{"compound": "Mo3Ge/AlP(001) contact", "method": "ML-r2SCAN", "interface energy [J/m2]": 1.41}
{"compound": "Zr6Nb3N13", "space_group": "I-4, tetragonal", "method": "ML-r2SCAN", "remark": "without LO-TO splitting", "ω_max(Γ) [cm-1]": 771}
{"compound": "Na3CeSb2S6", "space_group": "P1, triclinic", "method": "ML-r2SCAN", "effective mass of a hole (m*h) [m_0]": 26.3}
{"compound": "InGa5Sn", "space_group": "P4/mmm, tetragonal", "method": "ML-r2SCAN", "E_form [eV atom⁻¹]": 0.17}
{"compound": "silica", "space_group": "C2221, orthorhombic", "system": "N on the O site", "method": "ML-HSE06", "remark": "further charges may be stable", "transition level ε(0/-1) measured from the VBM [eV]": 3.69}
{"compound": "a-Zn0.54Ge0.34Zr0.12O1.46", "method": "ML-r²SCAN+rVV10", "remark": "a learned potential made the glass", "formation energy [eV atom⁻¹]": -1.95}
{"compound": "yttrium nitride", "space_group": "Pmmn, orthorhombic", "method": "ML-PBEsol", "B0 [GPa]": 139}
{"compound": "ZrGe3", "space_group": "I4/mmm, tetragonal", "method": "ML-r2SCAN", "shear modulus G [GPa]": 66}